Crystal	Symmetry	Functional	Lowest plasmon excitation energy [eV]
Y2Zr4Mn2Al4Au	Cmmm, No. 65	ML-r2SCAN meta-GGA	15
Ca2LaNi4H2	C2/m, No. 12	ML-r2SCAN meta-GGA	11
Ba6SrMgIn6	I4mm, No. 107	ML-r2SCAN meta-GGA	9
TcPdGa2	P4/mmm, No. 123	ML-r2SCAN meta-GGA	19
MgAgAl	P4/nmm, No. 129	ML-r2SCAN meta-GGA	11
Ba2AlZn8Cu2Au3	I4mm, No. 107	ML-r2SCAN meta-GGA	11
Y3Cu4ReTe4O4	I4mm, No. 107	ML-r2SCAN meta-GGA	10
La2PdTiIr2	Ibam, No. 72	ML-r2SCAN meta-GGA	12
SrRhY4	Cmcm	ML-r2SCAN meta-GGA	11
CaCu2GaSb	P4/nmm	ML-r2SCAN meta-GGA	14
NdRh3Ga2	P6/mmm	ML-r2SCAN meta-GGA	13
Zn16Cu2Ni3Pt	P-4, No. 81	ML-r2SCAN meta-GGA	13